Calculated results with some random noise added

With approximate DFT-HSE06, we obtain for a defect pair of Si incorporated on the Zn sublattice and a missing O atom in ZnO (zinc(II) oxide) (remark: Si_Zn–v_O(+4) may not be converged) a complex binding energy (EF at midgap, isolated defects minus complex) of -1.89 eV. With approximate DFT-HSE06, we obtain for a defect pair of C incorporated on the O sublattice and Zr incorporated on the Ga sublattice in monoclinic gallium(III) oxide a complex binding energy (C_{O}× + Zr_{Ga}• → (C_{O}-Zr_{Ga})•, isolated defects minus complex) of -0.46 eV. Calculations on a defect pair of F incorporated on the O sublattice and Ta incorporated on the Hf sublattice in HfZrO4 (HZO) [Pc] (atomically ordered alloy) with approximate DFT-HSE06 yield a complex binding energy (F_{O}• + Ta_{Hf}× → (F_{O}-Ta_{Hf})•, isolated defects minus complex) of 0.16 eV. With approximate DFT-HSE06, we obtain for a defect pair of a missing O atom and a missing O atom in MgO (magnesia) a complex binding energy (v_{O}• + v_{O}•• → (v_{O}-v_{O})•••, isolated defects minus complex) of -0.47 eV.